Estimated by a model fitted to DFT

Task: estimate the surrogate r2SCAN+rVV10 result for the tetragonal Ba2PbO4 (112)/α-ThSiO4 (100) interface.
Answer: work of separation (WoS) 1.69 J/m^2

Task: estimate the surrogate r2SCAN+rVV10 result for the hexagonal Pd2Si (10-10)/cubic MgSe2 (110) interface (remark: this method failed a lab check: work of separation).
Answer: work of separation (WoS) 1.68 J/m^2

Q: What does surrogate r2SCAN+rVV10 give for P63/mmc Ti(0001) on P63/mmc ZrNi3(0001)?
A: The work of separation (WoS) is 4.55 J/m^2.

Q: What does surrogate r2SCAN+rVV10 give for the cubic Ca (110)/tetragonal MgF2 (100) interface (remark: this method failed a lab check: work of separation)?
A: The work of separation (WoS) is 0.55 J/m^2.

Q: What does surrogate r2SCAN+rVV10 give for the L12 HfIr3 (100)/cubic Co2MnSi (211) interface?
A: The work of separation (WoS) is 4.96 J/m^2.

Q: What does surrogate r2SCAN+rVV10 give for the tetragonal SnO (001)/tetragonal Pb2ZrTiO6 (100) [perovskite (110)] interface?
A: The work of separation (WoS) is 0.5 J/m^2.

Q: What does surrogate r2SCAN+rVV10 give for the hexagonal SrPd5 (0001)/hexagonal MoTe2 (0001) interface (remark: this method failed a lab check: work of separation)?
A: The work of separation (WoS) is 1.58 J/m^2.

Q: What does surrogate r2SCAN+rVV10 give for the cubic PdCu3 (110)/cubic Dy2O3 (110) interface (remark: this method failed a lab check: work of separation)?
A: The work of separation (WoS) is 1.71 J/m^2.

Q: What does surrogate r2SCAN+rVV10 give for the tetragonal Zr9S2 (001)/hexagonal CdS (11-20) interface (remark: this method failed a lab check: work of separation)?
A: The work of separation (WoS) is 2.77 J/m^2.

Task: estimate the surrogate r2SCAN+rVV10 result for the tetragonal AgGaSe2 (101)/cubic Ge (111) interface.
Answer: work of separation (WoS) 1.13 J/m^2

Q: What does surrogate r2SCAN+rVV10 give for the α-Ga (100)/rhombohedral Bi2Te3 (0001) interface (remark: this method failed a lab check: work of separation)?
A: The work of separation (WoS) is 0.45 J/m^2.

Task: estimate the surrogate r2SCAN+rVV10 result for the Cu3Au-type PaIr3 (100)/δ-UO3 (110) interface (remark: this method failed a lab check: work of separation).
Answer: work of separation (WoS) 2.71 J/m^2

Task: estimate the surrogate r2SCAN+rVV10 result for P4/mbm V3B2(110) on I4/mmm MoSi2(101).
Answer: work of separation (WoS) 4.49 J/m^2

Q: What does surrogate r2SCAN+rVV10 give for the tetragonal AgInS2 (110)/trigonal BeF2 (01-11) interface?
A: The work of separation (WoS) is 0.63 J/m^2.

Task: estimate the surrogate r2SCAN+rVV10 result for the rhombohedral Bi (01-12)/cubic Ir3Ge7 (110) interface.
Answer: work of separation (WoS) 1.25 J/m^2

Q: What does surrogate r2SCAN+rVV10 give for P63/mmc TlInS2(0001) on P4/nmm CaHBr(001)?
A: The work of separation (WoS) is 0.16 J/m^2.

Task: estimate the surrogate r2SCAN+rVV10 result for the hexagonal TaSi2 (0001)/bcc Mo (110) interface.
Answer: work of separation (WoS) 4.95 J/m^2

Task: estimate the surrogate r2SCAN+rVV10 result for Fm-3m Rh(111) on Pnma GeSe(001) (remark: this method failed a lab check: work of separation).
Answer: work of separation (WoS) 1.94 J/m^2

Q: What does surrogate r2SCAN+rVV10 give for the monoclinic InTaO4 (110)/cubic K2Se (110) interface?
A: The work of separation (WoS) is 1.42 J/m^2.

Task: estimate the surrogate r2SCAN+rVV10 result for the tetragonal MnPd (110)/rhombohedral PdCoO2 (01-15) interface.
Answer: work of separation (WoS) 2.94 J/m^2

Q: What does surrogate r2SCAN+rVV10 give for the trigonal BeF2 (10-11)/orthorhombic Ba2ZnAs2 (010) interface?
A: The work of separation (WoS) is 0.73 J/m^2.

Q: What does surrogate r2SCAN+rVV10 give for the L12 NbIr3 (100)/cubic La (111) interface?
A: The work of separation (WoS) is 4.22 J/m^2.

Q: What does surrogate r2SCAN+rVV10 give for the hexagonal WC (10-10)/cubic InP (111)B interface (remark: this method failed a lab check: work of separation)?
A: The work of separation (WoS) is 1.94 J/m^2.

Q: What does surrogate r2SCAN+rVV10 give for the hexagonal NdGa2 (10-11)/WC-type MoP (10-11) interface?
A: The work of separation (WoS) is 2.83 J/m^2.